Compound & Space group & Case & Method & Remark & Result \\
\hline
B$_4$MgO$_7$ & P-43m & O vacancy, in the growth limit that most favours this defect & ML-r2SCAN with HSE06 band edges & further charges may be stable & formation energy with the Fermi level at midgap 2.4 eV \\
HfO$_4$Sr$_2$ & P4$_2$/ncm & Ta incorporated on the Hf sublattice & an ML model of the study of a defect (r2SCAN, against HSE06's band edges, with one trapped carrier's self-interaction removed) & further charges may be stable & ΔH$_f$ of the defect at E$_F$ = E$_{VBM}$ + E$_g$/2 in its most favorable growth limit -0.9 eV \\
GeSe$_2$ & Fdd2 & Sb incorporated on the Ge sublattice, in the growth limit that most favours this defect & ML-r2SCAN+rVV10 with HSE06 band edges & further charges may be stable & formation energy with the Fermi level at midgap 1.0 eV \\
C$_{26}$H$_{40}$P$_2$ & P-1 & C vacancy, in the growth limit that most favours this defect & ML-r2SCAN with HSE06 band edges & further charges may be stable & formation energy with the Fermi level at midgap 0.6 eV \\
orthorhombic AsZn & - & Sn incorporated on the As sublattice, in the growth limit that most favours this defect & ML-r2SCAN with HSE06 band edges & further charges may be stable & formation energy with the Fermi level at midgap 1.1 eV \\
Li$_2$O & Pn-3m & Au incorporated on the Li sublattice & an ML model of the study of a defect (r2SCAN, against HSE06's band edges, with one trapped carrier's self-interaction removed) & further charges may be stable & ΔH$_f$ of the defect at E$_F$ = E$_{VBM}$ + E$_g$/2 in its most favorable growth limit 2.0 eV \\
AsS$_3$Sb & R3m & As on the Sb site, in the growth limit that most favours this defect & ML-r2SCAN+rVV10 with HSE06 band edges & further charges may be stable & formation energy with the Fermi level at midgap -0.1 eV \\
B$_4$BeN$_4$O & R3m & C incorporated on the B sublattice & an ML model of the study of a defect (r2SCAN, against HSE06's band edges) & further charges may be stable & ΔH$_f$ of the defect at E$_F$ = E$_{VBM}$ + E$_g$/2 in its most favorable growth limit 2.7 eV \\